Machine-learning estimates, not calculations

crystal & functional & remark & ideal work of separation [J m⁻²] \\
\hline
Pbam Ru5Si3(110) on Fm-3m GeTe(111) & ML-predicted r2SCAN+rVV10 & this method failed a lab check: work of separation & 2.23 \\
cubic ScSe (100)/orthorhombic Bi$_2$S$_3$ (100) stack & ML-predicted r2SCAN+rVV10 & this method failed a lab check: work of separation & 1.01 \\